{"formula": "Si/Ge0.84375Si0.15625 interface, pseudomorphic on Si0.75Ge0.25(001)", "xc": "ML-HSE06 + spin-orbit coupling", "remark": "this method failed a lab check", "hole barrier from the first layer into the second [eV]": -0.76}
{"formula": "Al0.9375Ga0.0625P0.25Sb0.75/Al0.6875Ga0.3125As0.5Sb0.5 interface, pseudomorphic on In0.625Ga0.375Sb(001)", "xc": "ML-HSE06 + spin-orbit coupling", "remark": "this method failed a lab check", "hole barrier from the first layer into the second [eV]": -0.06}